{"formula": "SiTe8Se7O32", "sg": "P1", "xc": "ML-HSE06", "predicted energy band gap [eV]": 4.42}
{"formula": "K₃RhO₃", "sg": "P-1", "xc": "an ML model of an optimally tuned hybrid with spin-orbit coupling", "predicted energy band gap [eV]": 3.68}
{"formula": "Li₃In(BrO₃)₆", "sg": "P-1", "xc": "ML-HSE06", "predicted energy band gap [eV]": 5.40}
{"formula": "Na₂SnO₃", "sg": "C2/c", "xc": "ML-GW (G0W0@r2SCAN)", "predicted energy band gap [eV]": 5.21}
{"formula": "Y₉Ga₃Te₂O₂₄", "sg": "Cmc2₁", "xc": "ML-DD-RSH-CAM", "predicted energy band gap [eV]": 6.03}
{"formula": "Be₂AlO₂N", "sg": "P3₂", "xc": "ML-HSE06", "predicted energy band gap [eV]": 6.92}
{"formula": "HfZrFe₄Si₂", "sg": "P4/mmm", "xc": "ML-HSE06", "predicted energy band gap [eV]": 1.60}
{"formula": "Co₂Cu₄O₅", "sg": "P2₁/m", "xc": "ML-HSE06", "predicted energy band gap [eV]": 1.61}
{"formula": "K₂BaCeS₄", "sg": "P2/m", "xc": "ML-HSE06", "predicted energy band gap [eV]": 2.14}
{"formula": "BiIn2AsS6", "sg": "Cm", "xc": "ML-HSE06", "predicted energy band gap [eV]": 1.73}
{"formula": "Mg₃Al₄O₉", "sg": "R3m", "xc": "ML-DD-r2SCANH with spin-orbit coupling", "predicted energy band gap [eV]": 8.02}
{"formula": "TeCl₂", "sg": "Aea2", "xc": "ML-HSEsol", "predicted energy band gap [eV]": 1.55}
{"formula": "SbO(NbO₄)", "sg": "Fddd", "xc": "ML-HSE06", "predicted energy band gap [eV]": 3.86}
{"formula": "Mg3Mo2H7N3", "sg": "Fdd2", "xc": "ML-HSE06", "predicted energy band gap [eV]": 1.67}
{"formula": "Fr2Li2AlB3H16", "sg": "Cm", "xc": "ML-HSE06", "predicted energy band gap [eV]": 6.55}
{"formula": "CaSm₂Pa₂NiO₁₁", "sg": "P2₁/c", "xc": "ML-HSE06", "remark": "4f levels left out", "predicted energy band gap [eV]": 2.54}
{"formula": "Sc₃Ga₅O₁₂", "sg": "Ia-3d", "xc": "an ML model of an optimally tuned hybrid with spin-orbit coupling", "predicted energy band gap [eV]": 6.34}
{"formula": "BaV₃NS₄", "sg": "P2₁", "xc": "ML-HSE06", "predicted energy band gap [eV]": 1.30}
{"formula": "Y₃SnSe₄", "sg": "Cmmm", "xc": "ML-HSE06", "predicted energy band gap [eV]": 0.00}
{"formula": "CuIO₃·2H₂O", "sg": "P2₁2₁2₁", "xc": "ML-HSE06", "predicted energy band gap [eV]": 4.05}
{"formula": "NpOI", "sg": "R-3m", "xc": "ML-HSE06", "predicted energy band gap [eV]": 2.26}
{"formula": "ordered Na₀.₅Li₂.₅P", "sg": "P4/mmm", "xc": "ML-HSE06", "predicted energy band gap [eV]": 1.61}
{"formula": "Ba₂Ca₃Sn₃Ge₂N₁₀", "sg": "Cm", "xc": "an ML model of an optimally tuned hybrid with spin-orbit coupling", "predicted energy band gap [eV]": 2.79}
{"formula": "Ag₅Cl₂F₅", "sg": "P-1", "xc": "ML-HSE06", "predicted energy band gap [eV]": 0.19}
{"formula": "PtTi35N36", "sg": "P4/mmm", "xc": "ML-HSE06", "predicted energy band gap [eV]": 0.00}
{"formula": "LiCa₂IBr₄", "sg": "P-1", "xc": "ML-HSE06", "predicted energy band gap [eV]": 5.44}
{"formula": "NaTlTeF₆", "sg": "P-31c", "xc": "ML-HSE06", "predicted energy band gap [eV]": 4.68}
{"formula": "Li₅ScF₈", "sg": "Cmmm", "xc": "ML-HSE06", "predicted energy band gap [eV]": 9.44}
{"formula": "Cs3CdGe2Cl9", "sg": "I212121", "xc": "ML-HSE06", "predicted energy band gap [eV]": 2.78}
{"formula": "V₄GaSnC₂", "sg": "Pmmn", "xc": "ML-HSE06", "predicted energy band gap [eV]": 0.00}
{"formula": "Sr2InGaS5", "sg": "Cmc21", "xc": "ML-HSE06", "predicted energy band gap [eV]": 2.82}
{"formula": "Ag₈V₇TeF₄₈", "sg": "C2/m", "xc": "ML-HSE06", "predicted energy band gap [eV]": 0.32}